- (11-2)-oriented triclinic FeGeB2O6 surface (P-1, triclinic), from the bulk band edges: ML-DFT-HSE06 IP 6.52 eV
- monoclinic La7Se10 (Cc, monoclinic): ML-DFT-HSE06 predicted energy band gap 0.16 eV
- (010)-oriented monoclinic La3RaLiGeS4 surface (Cm, monoclinic): ML-DFT-r2SCAN IP 3.38 eV
- (10-17)-oriented rhombohedral CuPt3Sr2 surface (R-3m, rhombohedral): ML-DFT-r2SCAN E_vac − EF 2.92 eV
- monoclinic C2H6N4LiO4P (C2/c, monoclinic): ML-DFT-HSE06 predicted energy band gap 6.64 eV
- amorphous Ti58Pb23Al19 oxide: ML-r²SCAN with HSE06's shift (remark: a learned potential made the glass; this method failed a lab check) predicted Tauc-plot optical bandgap 3.79 eV
- cubic Cu (Fm-3m, cubic), dilute-limit La incorporation: ML-DFT-r2SCAN solution energy relative to the elemental solute 2.32 eV
- Fd-3m ZrW2(100)/Fm-3m RbCl(100) Schottky contact: ML-r²SCAN+rVV10 with HSE06 band edges (remark: this method failed a lab check) barrier height ΦBn 1.14 eV
- tetragonal Bi2O2Te (I4/mmm, tetragonal), substitutional fluorine on the oxygen site: an ML model of the study of a defect (r²SCAN, against HSE06's band edges) (remark: further charges may be stable) defect formation enthalpy at mid-gap EF under the growth conditions most favourable to the defect 0.13 eV
- film of Sc5Si3 on 3C-SiC(110): ML-DFT-r2SCAN interfacial energy 1.81 J/m²
- cubic Nb (Pm-3n, cubic), dilute-limit Cu incorporation: ML-DFT-r2SCAN solution energy relative to the elemental solute 0.24 eV
- monoclinic ordered ZnSeS3 (C2/m, monoclinic): ML-r²SCAN and r²SCAN+rVV10 static dielectric constant 12.6
- (11-20)-oriented rhombohedral GaCdSbS surface (R3m, rhombohedral), from the bulk band edges: ML-DFT-HSE06 IP 5.03 eV
- orthorhombic C2H6O2S (Cmcm, orthorhombic), sulfur vacancy, defect formation energy minimized over growth conditions: ML-r²SCAN with HSE06 band edges (remark: further charges may be stable) defect formation energy E^f for a mid-gap Fermi level 3.41 eV
- hexagonal Tc3Y2Si (P6_3/mmc, hexagonal): ML-r²SCAN+rVV10 bulk modulus B0 165 GPa
- AuMg2GaSe4 (I-42m), Se vacancy, in the growth that favours it most: ML-r²SCAN with HSE06 band edges (remark: further charges may be stable) defect formation energy E^f for a mid-gap Fermi level 2.53 eV
- trigonal VHfAt6 (P-31m, trigonal): ML-DFT-r2SCAN ΔHf -0.70 eV per atom
- Ni2WO6 (P2/c): ML-r²SCAN+U ΔHf -1.47 eV per atom
- Ti2TlGa2Sb2O5 (Cm), (101) surface: ML-DFT-r2SCAN surface energy 0.50 J/m²
- orthorhombic TaMnBaN3 (Fddd, orthorhombic): ML-DFT-r2SCAN ΔHf -1.10 eV per atom
- β-(InxGa1−x)2O3 (x = 0.125)/β-AlGaO3, pseudomorphic on β-In0.5Ga1.5O3(001): an ML model of a dielectric-dependent hybrid + SOC (remark: this method failed a lab check) hole barrier from β-In0.25Ga1.75O3 into β-AlGaO3 0.06 eV
- Hg0.25Mg0.75S0.4375Se0.5625/Si1−xGex (x = 0.6875), pseudomorphic on In0.3125Ga0.6875As(110): ML-HSE06 + SOC (remark: this method failed a lab check) electron barrier from Hg0.25Mg0.75S0.4375Se0.5625 into Si0.3125Ge0.6875 -0.06 eV
- tetragonal Ga2Te3 (I4_1md, tetragonal): ML-DFT-HSE06 predicted energy band gap 1.79 eV
- YZr2Pt4 (I4/mmm): ML-DFT-r2SCAN predicted energy band gap 0.00 eV